- Mg(0001) on Ag$_2$BaGeS$_4$(100), fit 2: ML-r2SCAN+rVV10 with HSE06 band edges (remark: this method failed a lab check) electron Schottky barrier 0.77 eV
- tetragonal MoO$_2$(001) on XeF$_3$(10-1): ML-r2SCAN+rVV10 with HSE06 band edges (remark: this method failed a lab check) electron Schottky barrier 1.73 eV